# Learned estimates of DFT results for materials that may not exist

ML-r2SCAN run on BaSrLaGaO6 (P-1, no. 2) finished: predicted band gap E_g = 3.48 eV